Properties predicted by machine learning for possibly hypothetical materials (not calculations).

compound; space group; method; distance to the next valence band [eV]
Ba16Re6O37; C2/m; ML-DFT-r2SCAN; 0.002
tetragonal AgAuAl2S4; I-42m; ML-r2SCAN+rVV10; 0.066
triclinic Li2PrAgPo3; P-1; ML-r2SCAN+rVV10; 0.106
TiRuCl6; Fdd2; ML-r2SCAN+U+rVV10; 0.012
triclinic C16H12N8O2; P-1; ML-r2SCAN+rVV10; 0.054
rhombohedral Ta3Sb(PO4)6; R3; ML-DFT-r2SCAN; 1.640
CsKHfS3; C2/c; ML-r2SCAN+rVV10; 0.068
rhombohedral Rb2SnAs2O6; R-3m; ML-r2SCAN+rVV10; 0.191